| Crystal | Symmetry | Functional | Surface energy [J/m2] |
|---|---|---|---|
| (10-1)-oriented Sb3AsO4Br4 surface | P1 | ML-r2SCAN+rVV10 | 0.21 |